Surrogate-model predictions

We ran surrogate HSE06 on barium on the aluminum site paired with hydrogen at an interstitial site (Ba(Al)–H(i)) in wurtzite aluminum nitride and found that its E_bind (energy cost of separating the pair) for neutral pair from neutral constituents is 4.41 eV.
When Sb on Zn's site next to interstitial Mn in wurtzite ZnO [P63mc] is calculated with ML-predicted HSE06, the E_bind (energy cost of separating the pair) for Sb(Zn)••• + Mn(i)•• → (Sb(Zn)-Mn(i))••••• is -2.28 eV.
When calcium on the germanium site paired with fluorine on the oxygen site (CaGe–FO) in alpha-quartz germanium dioxide [P3121] is calculated with surrogate HSE06, the E_bind (energy cost of separating the pair) for Ca(Ge)× + F(O)• → (Ca(Ge)-F(O))• is 1.78 eV.
When a gallium-on-antimony antisite paired with lithium at an interstitial site (Ga(Sb)–Li(i)) in gallium antimonide-I is calculated with ML-predicted HSE06, the E_bind (energy cost of separating the pair) for neutral pair from neutral constituents is 1.12 eV.
We ran ML-HSE06 on aluminum on the gallium site paired with niobium on the gallium site (AlGa–NbGa) in wurtzite gallium nitride (remark: shallow levels aren't counted) and found that its (2+/+) charge transition level above the VBM is 2.08 eV.
When gallium on the silicon site paired with sodium on the silicon site (GaSi–NaSi) in alpha-quartz silica [P3221] is calculated with ML-estimated HSE06, the E_bind (energy cost of separating the pair) for Fermi level in the middle of the gap is -0.46 eV.
When cadmium on the lanthanum site paired with copper on the lanthanum site (CdLa–CuLa) in rhombohedral lanthanum aluminate is calculated with ML-HSE06, the E_bind (energy cost of separating the pair) for Cd(La)′ + Cu(La)′ → (Cd(La)-Cu(La))′′ is 0.16 eV.
We ran ML-predicted HSE06 on aluminum on the zinc site paired with cobalt at an interstitial site (Al(Zn)–Co(i)) in InGaZnO4 (IGZO) [P2/m] (ordered mixed crystal) and found that its E_bind (energy cost of separating the pair) for Fermi level in the middle of the gap is -0.89 eV.
We ran ML-predicted HSE06 on boron on the beryllium site paired with copper on the beryllium site (BBe–CuBe) in wurtzite beryllium oxide and found that its E_bind (energy cost of separating the pair) for B(Be)• + Cu(Be)× → (B(Be)-Cu(Be))• is 0.29 eV.
When calcium on the zirconium site paired with tin on the zirconium site (CaZr–SnZr) in monoclinic zirconia is calculated with ML-estimated HSE06, the E_bind (energy cost of separating the pair) for Ca(Zr)′′ + Sn(Zr)× → (Ca(Zr)-Sn(Zr))′′ is 0.16 eV.
We ran ML-HSE06 on niobium on the boron site paired with silicon on the nitrogen site (NbB–SiN) in c-boron nitride and found that its E_bind (energy cost of separating the pair) for neutral pair from neutral constituents is 3.31 eV.
When antimony on the silicon site paired with tin on the silicon site (SbSi–SnSi) in beta-silicon nitride is calculated with ML-predicted HSE06 (remark: shallow levels aren't counted), the (+/-) charge transition level above the VBM is 3.41 eV.